At the ML-r2SCAN meta-GGA level, GaKO6Se2 (space group Pnma) shows a mean electron mass of 0.8 electron masses. At the ML-r2SCAN+rVV10 level, C16H18FP (space group C2) shows a mean electron mass of 5 electron masses. According to ML-r2SCAN+rVV10, AgBr3Hg (space group Pmn21) has a mean electron mass of 0.3 electron masses. At the ML-r2SCAN+U level, GeO6WZr (space group P42nm) shows a mean electron mass of 6 electron masses. According to ML-r2SCAN+U+rVV10, C3H7NBeO7 (space group P21/c) has a mean electron mass of 7 electron masses. According to ML-r2SCAN+U+rVV10, F2I4MnV2 (space group Pbcn) has a mean electron mass of 3 electron masses. At the ML-r2SCAN meta-GGA level, Cs7GaH20K10 (space group R-3m) shows a mean electron mass of 0.7 electron masses. At the ML-r2SCAN+rVV10 level, Cs2Ag2UTe4 (space group C2/m) shows a mean electron mass of 5 electron masses. According to ML-r2SCAN meta-GGA, Ca3Sc(BO3)3 (space group P1) has a mean electron mass of 9 electron masses. At the ML-r2SCAN meta-GGA level, Ba3In3N5 (space group C2/c) shows a mean electron mass of 0.22 electron masses. At the ML-r2SCAN+rVV10 level, Br9C15ClO3Te (space group P21) shows a mean electron mass of 4 electron masses. At the ML-HSE06 with spin-orbit coupling where it matters, over all directions level, ordered Sc0.125Al0.875N (space group P-6m2) shows a mean electron mass of 0.5 electron masses.